Estimates from a network trained on simulations for materials that may not exist

We ran ML-r²SCAN+rVV10 on the NiGe(210)/Ru(0001) interface (remark: this method failed a lab check) and found that its work of interfacial separation per unit area is 3.40 J/m2.

When a Ho-for-Cd substitution in tetragonal CdHgMg2S4 [I-42m, No. 121] is calculated with ML-r²SCAN with HSE06 band edges (remark: further charges may be stable; 4f levels left out), the E(1+/0) - E_VBM is 2.54 eV.